triclinic Ca2AgF6 [#2], temp. 300 K
functional: ML-r2SCAN
isotopically pure lattice thermal conductivity: 3.3 W/(m K)

rhombohedral Ca [#166], dilute Ni solute
functional: ML-r²SCAN+rVV10
heat of solution from its element: 0.80 eV

Cu3Au-type HfIr3 (111) contact on wurtzite-kesterite Ag2ZnSiS4 (010)
functional: ML-r²SCAN+rVV10 with HSE06 band edges
remark: this method failed a lab check
electron barrier: 1.25 eV

HfLaSiOx glass (Hf:La:Si = 62:32:6)
functional: ML-r2SCAN
remark: a learned potential made the glass
static dielectric constant: 20.1

ML PtS2 in contact with Co (0001)
functional: ML-r²SCAN+rVV10
unrelaxed work of separation: 1.61 J/m²

(210)-oriented orthorhombic Ba10Mg2Ta3Ga3Ir3 surface [#62]
functional: ML-r2SCAN
work function: 2.30 eV

Ca8TeS7 [Fm-3m], (100) surface, from the bulk band edges
functional: ML-r²SCAN+rVV10
ionization energy: 4.62 eV

Ga–Te–Se glass (17 at.% Ga, 40 at.% Te and 43 at.% Se)
functional: ML-r²SCAN with HSE06's shift
remark: a learned potential made the glass; this method failed a lab check
predicted Tauc gap: 0.78 eV

triclinic EuMgGaSeO7 [#2]
functional: ML-r2SCAN
hole mass: 6.9 m_e

orthorhombic Ca2Ge
functional: ML-r2SCAN
electronic permittivity by r2SCAN: 12.9

(11-22)-oriented trigonal AcCoTcO6 surface [#149]
functional: ML-r²SCAN+U
surface energy: 0.78 J/m²

(0001)-oriented rhombohedral GdAgO2 surface [#166], from the bulk band edges
functional: ML-r2SCAN
ionization energy: 4.13 eV